The numbers that follow are not calculations or measurements: all are machine-learned estimates of what the specified method would give. Some random noise has been added.

For the segregation energy (dopant energy at the best interface site minus that inside the semiconductor) for the VSi2/Ge(001) interface with an extra Pt atom between lattice sites (remark: an idealized interface), the ML-r2SCAN value is -3.4 eV.
Within the ML-r2SCAN approximation, the solute segregation energy (energy with the dopant at its preferred interface site less that with it in the semiconductor) for the WSi2/Ge(110) heterointerface hosting the Ru interstitial (remark: an idealized interface) takes the value -3.9 eV.
In this work, the dopant segregation energy (best interface site relative to the semiconductor interior, negative if the interface is preferred) for the Mo interstitial at the interface of amorphous Hf0.7Ga0.3O1.85 on SiGe3(001) (remark: an idealized interface; a learned potential made the glass) at the ML-r2SCAN level is -0.3 eV.
Estimated bulk-to-interface segregation energy for one Na atom in an interstitial position at the plane of contact between ZrGe2 and SiGe(110) (remark: an idealized interface) (ML-r2SCAN): about -1.9 eV.
System: the Te_Si substitutional defect at an interface site in the TaRh3/Si(110) stack (remark: an idealized interface); functional: ML-r2SCAN; best-site segregation energy (interface minus semiconductor interior): -2.3 eV.
Our ML-r2SCAN estimate of the dopant segregation energy (best interface site relative to the semiconductor interior, negative if the interface is preferred) for an interstitial Ni atom where NiGe meets Ge(111) (remark: an idealized interface) is -1.6 eV.
Using ML-r2SCAN, we find that the best-site segregation energy for one B atom in an interstitial position at the interface that Si(001) forms with Pb (fcc) (remark: an idealized interface) is -1.6 eV.
For a single Zr interstitial sitting between the ZrIr2 film and the Si(001) surface (remark: an idealized interface), we find the ML-r2SCAN bulk-to-interface transfer energy (dopant energy at the best interface site minus that in the semiconductor) to be -1.74 eV.
In the ML-r2SCAN description of an interstitial Sc atom located at the Si(001)/Sn boundary (remark: an idealized interface), the dopant segregation energy (best interface site relative to the semiconductor interior, negative if the interface is preferred) is -2.0 eV.
With exchange and correlation described by ML-r2SCAN, the solute segregation energy (energy with the dopant at its preferred interface site less that with it in the semiconductor) for B substituting for Si at the junction of Cr3Ga and Si(111) (remark: an idealized interface) is -0.63 eV.
In the case of one Au atom in an interstitial position at the plane of contact between amorphous Tm0.9Zn0.1O1.45 and Ge(001) (remark: an idealized interface; a learned potential made the glass), the best-site segregation energy from ML-r2SCAN is about -3.1 eV.
The ML-r2SCAN functional places the best-site segregation energy for interstitial Al in the interfacial region of ScNiGa2 (relaxed from COD 1522446)/Si(001) (remark: an idealized interface) at -1.8 eV.
The bulk-to-interface segregation energy that ML-r2SCAN assigns to Zr at an interstitial site located at the Ge(111)/Tl boundary (remark: an idealized interface) is -2.0 eV.
For a substitutional S atom at the junction of IrGe (MnP type) and Si(111) (remark: an idealized interface), we find the ML-r2SCAN interface segregation energy (lowest-energy interface site minus semiconductor bulk site) to be about -1.3 eV.
The value we adopt for the ML-r2SCAN bulk-to-interface transfer energy (dopant energy at the best interface site minus that in the semiconductor) of one Mo atom in an interstitial position at the buried interface of amorphous Ta0.6Si0.4O2.3-covered Si(001) (remark: an idealized interface; a learned potential made the glass) is 0.5 eV.
In this work, the dopant segregation energy for Pt3In on Si(001) with a single vanadium interstitial at the interface (remark: an idealized interface) at the ML-r2SCAN level is about -2.1 eV.
[ML-r2SCAN] The segregation energy (minimum dopant energy over interface sites minus its energy within the semiconductor) for the Ni interstitial at the buried interface of Ta-covered SiGe(110) (remark: an idealized interface) is about -2.2 eV.
The ML-r2SCAN segregation energy per atom (most stable interface position minus a position inside the semiconductor) for the Be-on-Ge substitution where Ir2Si meets Ge(001) (remark: an idealized interface) is -1.2 eV.
